{"compound": "(Zr,V)Ox-inserted amorphous SiO2/HfO2 (inserted cations: 75% Zr, 25% V)", "method": "ML-r2SCAN", "remark": "a learned potential made the glass; this method failed a lab check; the HfO2 is largely crystalline", "threshold shift [V]": -0.144}
{"compound": "(Ba,Li)Ox-inserted amorphous SiO2/HfO2 (inserted cations: 50% Ba, 50% Li)", "method": "ML-r2SCAN", "remark": "a learned potential made the glass; this method failed a lab check; the HfO2 is largely crystalline", "threshold shift [V]": -1.199}
{"compound": "(Ag,Ge)Ox-inserted amorphous SiO2/HfO2 (inserted cations: 50% Ag, 50% Ge)", "method": "ML-r2SCAN", "remark": "a learned potential made the glass; this method failed a lab check; the HfO2 is largely crystalline", "threshold shift [V]": -0.710}
{"compound": "(Cs,Mg)Ox-inserted amorphous SiO2/HfO2 (inserted cations: 50% Cs, 50% Mg)", "method": "ML-r2SCAN", "remark": "a learned potential made the glass; this method failed a lab check; the HfO2 is largely crystalline", "threshold shift [V]": -1.381}
{"compound": "amorphous SiO2/HfO2 with an oxide layer of 75% Li and 25% Sc", "method": "ML-r2SCAN", "remark": "a learned potential made the glass; this method failed a lab check; the HfO2 is largely crystalline", "threshold shift [V]": -0.715}
{"compound": "amorphous SiO2/HfO2 with an oxide layer of 75% Mo and 25% Ca", "method": "ML-r2SCAN", "remark": "a learned potential made the glass; this method failed a lab check; the HfO2 is largely crystalline", "threshold shift [V]": -0.419}
{"compound": "amorphous SiO2/HfO2 with an oxide layer of Th", "method": "ML-r2SCAN", "remark": "a learned potential made the glass; this method failed a lab check; the HfO2 is largely crystalline", "threshold shift [V]": -0.413}
{"compound": "(P,Tl)Ox-inserted amorphous SiO2/HfO2 (inserted cations: 75% P, 25% Tl)", "method": "ML-r2SCAN", "remark": "a learned potential made the glass; this method failed a lab check; the HfO2 is largely crystalline", "threshold shift [V]": -0.810}
{"compound": "amorphous SiO2/HfO2 with an oxide layer of 50% Lu and 50% Zr", "method": "ML-r2SCAN", "remark": "a learned potential made the glass; this method failed a lab check; the HfO2 is largely crystalline", "threshold shift [V]": -0.143}
{"compound": "amorphous SiO2/HfO2 with an oxide layer of 75% Ce and 25% V", "method": "ML-r2SCAN", "remark": "a learned potential made the glass; this method failed a lab check; the HfO2 is largely crystalline", "threshold shift [V]": -0.469}
{"compound": "amorphous SiO2/HfO2 stack with an oxide layer whose cations are 50% calcium and 50% carbon at a combined areal density of 3.6×10¹⁴ cm⁻²", "method": "ML-r2SCAN", "remark": "a learned potential made the glass; this method failed a lab check; the HfO2 is largely crystalline", "threshold shift [V]": -0.741}
{"compound": "amorphous SiO2/HfO2 stack with an oxide layer whose cations are 50% tin and 50% magnesium at a combined areal density of 10.9×10¹⁴ cm⁻²", "method": "ML-r2SCAN", "remark": "a learned potential made the glass; this method failed a lab check; the HfO2 is largely crystalline", "threshold shift [V]": -0.170}